A machine-learned model estimated all of the following values to approximate the stated functional; they are not calculations or measurements. Some random noise has been added.

Question: For copper(111)/Hf-terminated hafnium diboride (0001) (aluminium diboride structure) with 0.46 ML of Cl between film and substrate (remark: not checked against measurements), what is the relaxed work of separation (cost per unit area of detaching the film, with the impurity on the more favourable face) in ML-r2SCAN meta-GGA? Answer: 0.0 J m-2.
Note that the ML-r2SCAN+rVV10 relaxed work of separation (impurity left on the energetically preferred surface) for an interface holding an amount of Cl equivalent to 2/3 ML between ruthenium(0001) and molybdenum dioxide (010) (tugarinovite structure) (remark: this method has passed no lab check, and failed one on pairs that react) is 1.3 J m-2.
This section concerns a single Na adatom adjacent to substitutional Si on the S site in single-layer molybdenum disulfide, whose neutral-state binding energy in ML-HSE06 hybrid DFT is 2.07 eV.
The relaxed interfacial work of separation obtained with ML-r2SCAN+rVV10 for the palladium(111)/C-terminated tungsten carbide (0001) (tungsten carbide structure) junction incorporating an amount of Al equivalent to 0.85 ML (remark: this method has passed no lab check, and failed one on pairs that react) is 4.7 J m-2.
For the relaxed work of separation for the interface between iridium(001) and zirconium silicate (100) (zircon structure) containing C at a coverage of 1/3 ML (remark: not checked against measurements), the ML-r2SCAN meta-GGA value is 0.4 J m-2.
With the ML-r2SCAN meta-GGA functional, the interface segregation energy (referenced to the dopant inside the semiconductor, negative if the best interface site attracts it) for a single Sc interstitial located at the silicon(111)/lanthanum boundary (remark: an idealized interface) works out to -2.2 eV.
For the relaxed film-substrate work of separation of an interface holding 2.1 Al atoms per square nanometre between niobium(110) and lanthanum oxide (0001) (A-type sesquioxide structure) (remark: this method failed a lab check: a work of adhesion's change between two substrates), ML-r2SCAN+rVV10 yields 1.6 J m-2.
The ML-HSE06 hybrid DFT result for the binding energy Eb (neutral pair from neutral constituents, energy released on pairing) of a pair made of indium substituting for aluminum and the chromium interstitial in wurtzite AlN (#186) is about 0.3 eV.
For a layer of zinc(0001) on a substrate of B-terminated ditungsten boride (001) (CuAl2 structure) with F impurities at 1.2e15 cm⁻² sandwiched between them (remark: not checked against measurements), the ML-r2SCAN meta-GGA relaxed adhesion energy (work per area to split the interface, minimized over which surface keeps the impurity) is about 0.2 J m-2.
The relaxed work of adhesion for titanium nitride (001) on molybdenum disilicide (001) (molybdenum disilicide structure) with 7.3 H atoms per square nanometre between them (remark: this method has passed no lab check, and failed one on pairs that react), according to ML-r2SCAN+rVV10, is about 1.7 J m-2.
System: an interface between calcium and silicon(111) containing Nb at an interstitial site (remark: an idealized interface); functional: ML-r2SCAN meta-GGA; interfacial segregation energy (energy at the preferred interface site, taking the semiconductor interior as zero): -1.3 eV.
Next is a single Sc interstitial held at the SbV complex in diamond cubic elemental silicon (Fd-3m), where ML-HSE06 hybrid DFT puts the neutral-interstitial binding energy at about 2.8 eV.
Estimated best-site segregation energy (interface minus semiconductor interior) for interstitial Sc placed at the erbium arsenide (rock salt)-on-germanium(110) interface (remark: an idealized interface) (ML-r2SCAN meta-GGA): -0.8 eV.
Property: binding energy (positive if they attract) (between neutral defects); system: S on Si's site next to Sb on Ge's site in zinc-blende SiGe (F-43m, an ordered alloy); ML-HSE06 hybrid DFT value: 0.8 eV.
